A machine-learned model estimated all of the following values to approximate the stated functional; they are not calculations or measurements. Some random noise has been added.

The surrogate r2SCAN prediction for the segregation energy per dopant atom of Sn on a host lattice site at an interface site in the YGe/Si(110) stack (remark: an idealized interface) is -0.05 eV.
Method: surrogate r2SCAN; property: segregation energy (negative when the best interface site is more stable than a site inside the semiconductor); structure: an extra C atom between lattice sites at the interface between Pt7Cu and Si(110) (remark: an idealized interface); value: -2.2 eV.
For reference, the surrogate r2SCAN segregation energy (minimum dopant energy over interface sites minus its energy within the semiconductor) for interstitial N at the interface of Si(001) with an overlayer of amorphous Zr0.7La0.3O1.85 (remark: an idealized interface; a learned potential made the glass) is -1.39 eV.
With exchange and correlation described by surrogate r2SCAN, the interfacial segregation energy (energy at the preferred interface site, taking the semiconductor interior as zero) for the TaB2/Si(001) interface with Ge at a site normally held by Si (remark: an idealized interface) is 0.2 eV.
The interface segregation energy (lowest-energy interface site minus semiconductor bulk site) obtained with surrogate r2SCAN for one P atom in place of a host Ge atom sitting between the Ni2Ge (Co2Si type) film and the Ge(110) surface (remark: an idealized interface) is -1.35 eV.
Result for an interstitial Fe atom at the interface of Ti on Ge(110) (remark: an idealized interface), surrogate r2SCAN level, interfacial segregation energy: about -2.9 eV.
Note on the F_i defect at the Ti2Ga3/Si(111) interface (remark: an idealized interface): interfacial dopant segregation energy with surrogate r2SCAN is -1.5 eV.
The surrogate r2SCAN number for the solute segregation energy (energy with the dopant at its preferred interface site less that with it in the semiconductor) of one N atom in place of a host Si atom at the interface that Si(001) forms with Pd3B (remark: an idealized interface) is -2.1 eV.
